Formula	Symmetry	Theory	Remark	Result
TaNi2SbO8	P-3m1	ML-HSEsol	without LO-TO splitting	maximum zone-center phonon frequency (no LO-TO splitting) 860 cm^-1
YB12(100) on Sb2S3(100)	-	ML-r²SCAN+rVV10	this method failed a lab check	separation work 1.33 J m-2